{"formula": "BaSeO4", "sg": "#14", "xc": "ML-r2SCAN shifted to the HSE06 gap", "index of refraction at 589 nm": 1.7}
{"formula": "BiGaSe3", "sg": "#11", "xc": "ML-r2SCAN shifted to the HSE06 gap + spin-orbit coupling", "index of refraction at 589 nm": 3.7}